Machine-learning estimates, not calculations

estimated r2SCAN+rVV10 run on cubic niobium carbide (100) deposited on rutile-type cobalt(II) fluoride (110) (remark: this method failed a lab check: work of separation) finished: work of interfacial separation = 1.32 J/m^2
estimated r2SCAN+rVV10 run on P21212 Pd7Se4(010) on P4/nmm SnO(001) (remark: this method failed a lab check: work of separation) finished: work of interfacial separation = 1.23 J/m^2
estimated r2SCAN+rVV10 run on Pm-3m HfRu(110) on Fm-3m Pb(100) finished: work of interfacial separation = 2.1 J/m^2
estimated r2SCAN+rVV10 run on I-42d CuGaSe2(101) on Fm-3m Li2S(110) finished: work of interfacial separation = 0.51 J/m^2
estimated r2SCAN+rVV10 run on rhodium (001) on dimolybdenum boride (101) (CuAl2 type) (remark: this method has passed no lab check, and failed one on pairs that react) finished: work of separation (WoS) = 5.65 J/m^2
estimated r2SCAN+rVV10 run on monoclinic Nb2Se (001) deposited on monoclinic lanthanum disilicate (001) (remark: this method failed a lab check: work of separation) finished: work of interfacial separation = 0.76 J/m^2
estimated r2SCAN+rVV10 run on hexagonal zirconium (10-11) deposited on orthorhombic InSbS3 (001) (remark: this method failed a lab check: work of separation) finished: work of interfacial separation = 3.5 J/m^2
estimated r2SCAN+rVV10 run on orthorhombic dinickel silicide (100) deposited on rhombohedral KSmS2 (0001) (remark: this method failed a lab check: work of separation) finished: work of interfacial separation = 0.44 J/m^2
estimated r2SCAN+rVV10 run on Pm-3n Mo3Ga(110) on I4/mcm Nb5Ge3(110) finished: work of interfacial separation = 5.1 J/m^2
estimated r2SCAN+rVV10 run on P63/mmc Hf(0001) on Fm-3m Au(111) finished: work of interfacial separation = 3.98 J/m^2
estimated r2SCAN+rVV10 run on tetragonal titanium aluminide (101) deposited on MAX-phase Ti2GaN (0001) finished: work of interfacial separation = 4.2 J/m^2
estimated r2SCAN+rVV10 run on tantalum nitride (10-11) [P-6m2] deposited on rhombohedral nickel subsulfide (01-12) finished: work of interfacial separation = 3.77 J/m^2
estimated r2SCAN+rVV10 run on tetragonal V3B2 (100) deposited on B2 TbZn (110) finished: work of interfacial separation = 3.52 J/m^2
estimated r2SCAN+rVV10 run on P-3m1 TiTe2(0001) on I4/mcm Co2B(101) finished: work of interfacial separation = 1.44 J/m^2
estimated r2SCAN+rVV10 run on full-Heusler Co2MnGe (110) deposited on cubic HfRu (110) finished: work of interfacial separation = 4.34 J/m^2
estimated r2SCAN+rVV10 run on inverse perovskite Ti3AlN (110) deposited on orthorhombic bismuth indate (010) (remark: this method failed a lab check: work of separation) finished: work of interfacial separation = 4.28 J/m^2